Surrogate-model predictions for possibly hypothetical materials (not first-principles results).

[ML-r2SCAN+rVV10 with HSE06 band edges] As2 In1 K2 Li1 [Cmce, #64], calcium dopant on a potassium site, at the allowed chemical potentials that minimize its formation energy (remark: further charges may be stable): formation energy with Fermi level in mid gap = 0.37 eV
[ML-r2SCAN with HSE06 band edges] Be2 N2 Sr1 [I4/mcm, #140], sulfur dopant on a nitrogen site, at the allowed chemical potentials that minimize its formation energy (remark: further charges may be stable): formation energy with Fermi level in mid gap = 2.37 eV
[ML-r2SCAN with HSE06 band edges] δ-strontium metasilicate, lanthanum dopant on a strontium site, at the allowed chemical potentials that minimize its formation energy (remark: further charges may be stable): formation energy with Fermi level in mid gap = -0.90 eV
[an ML model of the study of a defect (r2SCAN+rVV10, against HSE06's band edges)] CsPt2Se3 [R-3m], interstitial H (remark: further charges may be stable): defect's formation energy in mid-gap, under the growth that favours it = 1.59 eV